Machine-learning estimates, not calculations

[ML-predicted hybrid DFT (HSE06)] α-quartz GeO2 (space group P3121), Cu_Ge–Mo_Ge center (remark: shallow levels aren't counted): ε(2−/3−) − Ev = 5.07 eV
[ML-hybrid DFT (HSE06)] sinoite (Si2N2O), F_N–Ni_Si center: binding energy Eb for (F_N-Ni_Si)× formed from F_N•• + Ni_Si′′ (positive if bound) = 4.29 eV
[ML-predicted hybrid DFT (HSE06)] bixbyite In2O3, Zr_In–C_i center: binding energy Eb for EF at midgap (positive if bound) = -1.38 eV
[surrogate hybrid DFT (HSE06)] InGaZnO4 (space group P2/m), Ti_Zn–Fe_i center, alloy in an ordered configuration: binding energy Eb for (Ti_Zn-Fe_i)••••• formed from Ti_Zn•• + Fe_i••• (positive if bound) = -1.72 eV
[ML-estimated hybrid DFT (HSE06)] zincblende GaAs (space group F-43m), S_As–Sb_Ga center (remark: shallow levels aren't counted): ε(2+/+) − Ev = 0.74 eV
[ML-estimated hybrid DFT (HSE06)] diamond cubic Si, O_Si–P_Si center: binding energy Eb for neutral pair from neutral constituents (positive if bound) = 1.68 eV
[ML-estimated DFT (r2SCAN)] TaC (space group Fm-3m), Mn migration by the vacancy mechanism, rock-salt, on C's site, paired with a vacancy of C: migration barrier = 4.04 eV
[ML-predicted hybrid DFT (HSE06)] tungstenite (WS2) (space group P63/mmc), F_S–Ti_W center: binding energy Eb for EF at the CBM (positive if bound) = 0.85 eV
[ML-estimated DFT (r2SCAN)] zincblende CdTe, diffusion of Te-site F via Te vacancies, triply positive: migration barrier = 1.14 eV
[estimated DFT (r2SCAN)] zincblende GaSb, diffusion of interstitial Br, singly positive: migration barrier = 1.03 eV
[ML-predicted hybrid DFT (HSE06)] ZrSiO4 (space group I41/amd), C_O–P_Si center: binding energy Eb for (C_O-P_Si)••• formed from C_O•• + P_Si• (positive if bound) = 0.01 eV
[ML-estimated hybrid DFT (HSE06)] Cu2O (space group Pn-3m), La_Cu–P_O center: binding energy Eb for EF at the CBM (positive if bound) = 0.15 eV
[surrogate hybrid DFT (HSE06)] wurtzite BeO (space group P63mc), Nb_Be–H_i center (remark: shallow levels aren't counted): ε(−/2−) − Ev = 8.29 eV
[surrogate hybrid DFT (HSE06)] β-Ga2O3, Cd_Ga–Mg_Ga center (remark: shallow levels aren't counted): ε(−/2−) − Ev = 1.51 eV
[ML-hybrid DFT (HSE06)] m-ZrO2, W_Zr–Cr_i center: binding energy Eb for (W_Zr-Cr_i)••••• formed from W_Zr•• + Cr_i••• (positive if bound) = -0.93 eV
[ML-predicted hybrid DFT (HSE06)] rutile SnO2 (space group P42/mnm), S on O's site next to interstitial N: binding energy Eb for (S_O-N_i)× formed from S_O× + N_i× (positive if bound) = 0.05 eV
[ML-estimated hybrid DFT (HSE06)] rhombohedral LaAlO3 (space group R-3c), Al on La's site next to Ba on La's site: binding energy Eb for (Al_La-Ba_La)′′ formed from Al_La′ + Ba_La′ (positive if bound) = 0.02 eV
[ML-hybrid DFT (HSE06)] 4H-SiC, diffusion of C-site vanadium via C vacancies, singly negative: migration barrier = 4.52 eV
[surrogate hybrid DFT (HSE06)] α-Ge, Al_Ge–C_i center (remark: shallow levels aren't counted): ε(+/0) − Ev = 0.08 eV
[estimated hybrid DFT (HSE06)] zinc-blende InP (space group F-43m), vacancy of In next to interstitial Na: binding energy Eb for (V_In-Na_i)• formed from V_In× + Na_i• (positive if bound) = 0.29 eV
[ML-hybrid DFT (HSE06)] monoclinic HfO2 (space group P21/c), As_Hf–W_Hf center (remark: shallow levels aren't counted): ε(0/−) − Ev = 3.88 eV
[ML-hybrid DFT (HSE06)] zincblende GaP (space group F-43m), La_Ga–Si_P center: binding energy Eb for neutral pair from neutral constituents (positive if bound) = 0.17 eV
[ML-hybrid DFT (HSE06)] h-BN (space group P63/mmc), N_B–S_N center (remark: shallow levels aren't counted): ε(+/0) − Ev = 3.11 eV
[estimated hybrid DFT (HSE06)] zincblende SiGe, B_Ge–K_i center, alloy in an ordered configuration: binding energy Eb for neutral pair from neutral constituents (positive if bound) = 1.42 eV